Neural-network predictions for possibly hypothetical materials (not simulated directly):

P21/m HfSe3(001) on R-3m RbNdS2(10-14)
functional: ML-r²SCAN+rVV10 with HSE06 band edges
remark: 4f levels left out
valence offset (film less substrate): -0.17 eV

cesium lutetium nickel oxide Cs₅LuNi₄O₁₀ [I4̄], substitutional Gd on the Ni site (GdNi)
functional: ML-HSE06
remark: further charges may be stable; 4f levels left out
transition level above valence band (0/-1): 2.09 eV

Fr2Rb3NaTa2O8 [R3]
functional: ML-PBE0
predicted band gap: 5.65 eV

CuAu(101) in contact with CaTiO₃(100)
functional: ML-r²SCAN+rVV10 with HSE06 band edges
electron barrier: 0.39 eV

Pd₃Zn₂ intermetallic [P3̄m1], (011̄2) surface plane
functional: ML-r2SCAN
work function: 4.63 eV

Co₂H₁₆RuC₁₂O₇ [P1̄]
functional: ML-r2SCAN
mean linear thermal expansion at 300 K: 18.1 ppm/K

amorphous Cu54P33Al13 oxide
functional: ML-r²SCAN with HSE06's shift
remark: a learned potential made the glass; this method failed a lab check
predicted Tauc gap: 4.17 eV

amorphous Al68Si32 oxynitride with 33% N
functional: ML-r²SCAN+rVV10
remark: a learned potential made the glass
Young's modulus: 171 GPa

tetragonal Ba₂ZrO₄(001)/monoclinic As₂S₃(010), coincidence cell 2
functional: ML-r²SCAN+rVV10 with HSE06 band edges
valence offset (film less substrate): 0.52 eV

barium erbium telluride BaEr₂Te₄ [Pnma], (100) surface plane
functional: ML-r2SCAN
surface energy: 0.45 J/m2

amorphous Co₃₉Ta₂₆B₃₅
functional: ML-r2SCAN
remark: a learned potential made the glass
density: 11.51 g/cm³

Ba₃Ti₆In₂Pb intermetallic [P4/mmm], single In ↔ Ti site swap, charge: 0
functional: ML-r2SCAN
energy to exchange two nearby atoms: 0.89 eV

HfAu₂ intermetallic [P6₃/mmc], (101̄1) surface plane
functional: ML-r2SCAN
work function: 4.38 eV

SrGa₂Sb₂O₇ [R32]
functional: ML-r2SCAN
formation energy: -2.01 eV/atom

sodium yttrium iodide NaYI₄ [P2/c]
functional: ML-r2SCAN
predicted band gap: 3.37 eV

MnAmOTe₂ [C2/m]
functional: ML-HSE06
predicted band gap: 0.00 eV